Surrogate-model predictions

- HfZrO₄ in Pc, In atom occupying a Zr lattice site neighboring a Fe atom occupying a Zr lattice site (In_Zr–Fe_Zr), ordered alloy phase: ML-predicted HSE06 complex binding energy (positive = bound) for neutral defects 0.51 eV
- zinc-blende AlAs, arsenic divacancy (V_As–V_As): surrogate HSE06 complex binding energy (positive = bound) for neutral defects 1.3 eV
- sapphire (Al₂O₃), Cu interstitial defect neighboring a C atom occupying an O lattice site (Cuᵢ–C_O): estimated HSE06 complex binding energy (positive = bound) for C_O•• + Cuᵢ•• → (C_O–Cuᵢ)•••• -0.37 eV
- β-Si₃N₄, Be interstitial defect neighboring a Hf atom occupying a Si lattice site (Beᵢ–Hf_Si): ML-HSE06 complex binding energy (positive = bound) for Hf_Si′′ + Beᵢ× → (Hf_Si–Beᵢ)′′ 1.25 eV